compound	space group	functional	remark	highest phonon wavenumber at q = 0 (without LO–TO splitting) [cm-1]
Rb2Zr3OF12	R-3m, no. 166	ML-r²SCAN	without LO-TO splitting	667
H4ReTcO6	C2, no. 5	ML-r²SCAN	without LO-TO splitting	3102
NaAc2NbO6	P21/c, no. 14	ML-r²SCAN	without LO-TO splitting	714
MgGaVO4	P4122, no. 91	ML-PBEsol+U	without LO-TO splitting	707